These calculated values have been blurred a little, so none is exact.

For ZrSiSe/ML GaTe (remark: this method failed a lab check: a barrier's change between two contacts, against spectra), approximate r2SCAN+rVV10 with HSE06 band edges gives the electron barrier as about 1.3 eV.
The approximate DFT (r2SCAN) number for the activation energy of diffusion of the Re–vacancy pair moving on the W sublattice in W (Im-3m, #229, bcc) (remark: The final single points moved r2SCAN's barrier by +0.27 eV, so it depends on the k-points, or on which electronic state a run finds) is 5.27 eV.
We consider the N(O)–Ga(Al) pair in corundum (Al2O3), for which the approximate hybrid DFT (HSE06) binding energy (positive if they attract) (between neutral defects) is about -0.05 eV.
In the case of the Mg–vacancy pair moving on the Ag sublattice in Ag (Fm-3m, #225, fcc), the solute-vacancy binding energy (positive if they attract) from approximate DFT (r2SCAN) is about 0.09 eV.
If you need the migration barrier (in all three dimensions) for C(i) diffusion in lithium tantalum oxide (LiTaO3) (R3c, #161, rhombohedral, q=-2) (remark: The lowest form's or the saddle's largest moves, in the smaller cell and then in HSE06, add up to over 0.8 Å, so HSE06's value is less sure), approximate hybrid DFT (HSE06) gives 1.09 eV.
The short answer is that the approximate DFT (r2SCAN) shift of the band offsets (In0.5Al0.5P less In0.5Ga0.5P) for H_i at the In0.5Al0.5P/In0.5Ga0.5P(001) heterointerface (at a coverage of 1.55 × 10¹⁴ atoms cm⁻²) is about 0.00 eV.
Q: What is the approximate DFT (r2SCAN) segregation energy per defect for a Σ13(320) grain boundary in Mo with S in hole 3 and S for its tight atom? A: about -1.9 eV.
Turning to PdBi2/ML GeS, the approximate r2SCAN+rVV10 unrelaxed work of separation amounts to 0.44 J/m².
Using approximate DFT (r2SCAN), we find that the segregation energy (from the interior of GaAs) for Se in place of As at the interface of In0.25Ga0.75As on GaAs(001) (0.78×10¹⁴ per cm²) is about -0.12 eV.
The short answer is that the approximate r2SCAN (Ansatz, relaxing) segregation energy per defect for the Cu Σ17(410) GB with interstitial C at site 2 and substitutional S at the small-volume site is -1.2 eV.
Next is Zn3Cd on amorphous ZrO2 (remark: a learned potential made the glass), where approximate DFT (r2SCAN) puts the unrelaxed work of separation at about 0.9 J/m².
Q: What is the approximate hybrid DFT (HSE06) metastable transition level above valence band (+1/0) for a Ge(Al) center in w-AlN? A: 4.8 eV.
